Surrogate-model predictions

## wurtzite AlN, nearest-neighbor pair of nickel in place of one aluminum atom and indium in place of one aluminum atom
ML-predicted HSE06 results
pair binding energy (In_Al(0) + Ni_Al(-2) → In_Al–Ni_Al(-2)): 0.02 eV